Estimates, from a fitted model

For each compound: ML-estimated coefficient of thermal conductivity [W/(m K)]; ML-estimated heat of formation [eV/atom]; ML-estimated shear modulus μ [GPa]
NdY₃S₆: 1.65 -2.39 34.5
Na₂CeP₂: 3.06 -1.01 26.7
Mg₃B₂Si₃O₁₂: 4.21 -3.09 82
As₂Ga₂Sb₃: 2.90 -0.18 30.2
Sr(BeMg₃)₄: 34.2 0.02 28.9
MgGeSb2S6: 1.03 -0.59 17.4
Na₂PtN₄O₁₂: 1.67 -0.67 11.6
Ti₂Au₂O₇: 4.68 -1.80 52
potassium trivanadate (Ibam, No. 72): 2.37 -2.40 25.8
ZrAuSb: 7.8 -0.65 43.9
Cd0.98Be0.02Te: 3.26 -0.49 14.5
La₁.₆₃Ba₀.₃₇HO₄: 1.49 -2.94 39.6
B₂Si₂O₇ (C2/m, No. 12): 10.5 -2.91 69
Ca₀.₉Zn₀.₁O (Fm-3m, No. 225): 6.2 -3.14 73
Er2Yb2Bi2Si6O21 (C2/m): 3.26 -3.14 61
SrCaPt₂O₆: 4.54 -1.79 72
Zn₂AlNO₂: 9.0 -1.83 66
K₀.₂Li₀.₈InS₂: 2.82 -1.11 17.2
V₄Ag₃Bi₃Te₇O₂₁: 0.95 -1.38 26.4
CsNaZnBF7: 1.07 -3.03 14.6
Ba₄LaFe₃O₁₀: 2.08 -2.65 42.1
Tl3Se3Sb: 0.318 -0.35 6.4
Zn0.3Ba0.7Cr2Se4: 1.19 -1.05 28.6
Ge2Te3Se4: 0.95 -0.17 13.8